Estimates for ideal, clean interfaces

a tetragonal BaMoO4(112)/tetragonal Tb2O2Te(102) stack was studied in surrogate r2SCAN+rVV10, where its work of separation per unit area equals 0.9 J/m². an α-Pt2Si(101)/hexagonal ZrNi3(10-10) stack was studied in surrogate r2SCAN+rVV10, where its work of separation per unit area equals 3.6 J/m². a monoclinic HfTe3(001)/cubic YH2(111) stack was studied in surrogate r2SCAN+rVV10, where its work of separation per unit area equals 1.2 J/m². Within surrogate r2SCAN+rVV10, an anti-ThCr2Si2-type Gd2BiO2(101)/tetragonal MoO2(100) stack is found to have a work of separation per unit area of 1.5 J/m². Within surrogate r2SCAN+rVV10, a cubic Laves phase YPt2(110)/hexagonal Tm(0001) stack is found to have a work of separation per unit area of 3.8 J/m². P63/mmc ScTe(10-10) on R-3m Ge4As2Te7(0001) was studied in surrogate r2SCAN+rVV10 (remark: this method failed a lab check: work of separation), where its work of separation per unit area equals 0.3 J/m². Fm-3m PtSn2(111) on Fd-3m HfMo2(111) was studied in surrogate r2SCAN+rVV10, where its work of separation per unit area equals 3.3 J/m². P63/mmc NbSe2(0001) on P4/nmm LaSF(001) was studied in surrogate r2SCAN+rVV10 (remark: this method failed a lab check: work of separation), where its work of separation per unit area equals 0.3 J/m².